Estimates for ideal, clean interfaces

P6222 NbGe2(10-11) on Fd-3m MgCu2(100) was studied in ML-estimated r2SCAN+rVV10, where its W_sep equals 2.63 J/m^2.
a TaIr3(110)/ScSi(010) junction was studied in ML-estimated r2SCAN+rVV10, where its W_sep equals 5.19 J/m^2.
a fcc Co(110)/PbS(111) junction was studied in ML-estimated r2SCAN+rVV10 (remark: this method failed a lab check: work of separation), where its W_sep equals 2.03 J/m^2.
a HgIn(01-12)/V(110) junction was studied in ML-estimated r2SCAN+rVV10, where its W_sep equals 2.79 J/m^2.